Within ML-G0W0 with spin-orbit coupling, Sr3Sn2Se5 [C2/m, #12] is found to have a predicted bandgap energy of 1.78 eV.

Within ML-HSE06, SrBaCdAsP [Cmc21, #36] is found to have a predicted bandgap energy of 1.34 eV.

Cu2Os4RuCO10 [P21/m, #11] was studied in ML-HSE06, where its predicted bandgap energy equals 0.18 eV.

YNb(PO4)2(SO4) [Cc] was studied in ML-HSE06, where its predicted bandgap energy equals 4.13 eV.

Within ML-HSE06, Ba3Ti2VFe2P2O17 [P-1] is found to have a predicted bandgap energy of 2.27 eV.

TlAg3S2 [Pbcn, #60] was studied in ML-HSE06, where its predicted bandgap energy equals 1.41 eV.

InTm4Ca3W8O32 [P-1, #2] was studied in ML-HSE06 (remark: 4f levels left out), where its predicted bandgap energy equals 1.38 eV.

Within ML-HSE06, Tl3LaSb2S6 [C2/m] is found to have a predicted bandgap energy of 1.34 eV.

BaZnPdF6 [P-1] was studied in ML-HSE06, where its predicted bandgap energy equals 3.90 eV.

Rb2NaNbSe4 [Fddd] was studied in ML-GW (G₀W₀@HSE06), where its predicted bandgap energy equals 3.71 eV.

Within ML-HSE06, AcDyAl2O6 [R32, #155] (remark: 4f levels left out) is found to have a predicted bandgap energy of 6.26 eV.

SrBeO2 [P3121, #152] was studied in ML-HSE06, where its predicted bandgap energy equals 6.15 eV.

GeC [Ima2] was studied in ML-HSE06, where its predicted bandgap energy equals 2.52 eV.

LuTaCl6 [P4/nmm, #129] was studied in ML-HSE06, where its predicted bandgap energy equals 1.47 eV.

Within ML-HSE06, SrAl2SnAs4 [I-42m, #121] is found to have a predicted bandgap energy of 0.90 eV.

BH7PbC11O7 [Cc, #9] was studied in ML-HSE06, where its predicted bandgap energy equals 4.24 eV.

Zn2InNSe2 [Imm2, #44] was studied in ML-HSE06, where its predicted bandgap energy equals 1.37 eV.

La3Zn3SnPd15 [P63mc, #186] was studied in ML-HSE06, where its predicted bandgap energy equals 0.00 eV.

Li3AlTlTe2Se [R-3m, #166] was studied in ML-HSE06, where its predicted bandgap energy equals 1.58 eV.

Within ML-HSE06, ordered Ba3.5Sr0.5Pb3TiS12 [R3, #146] is found to have a predicted bandgap energy of 1.53 eV.

KYHgSe3 [Cmcm, #63] was studied in ML-HSE06, where its predicted bandgap energy equals 2.17 eV.

Within ML-HSE06, Ta2PtSe2S4 [P3m1, #156] is found to have a predicted bandgap energy of 0.00 eV.

Within ML-HSE06, BaLaY4Pt2 [Cmcm, #63] is found to have a predicted bandgap energy of 0.00 eV.

Within ML-HSE06, Y24Cu7TiO48 [P1, #1] is found to have a predicted bandgap energy of 1.61 eV.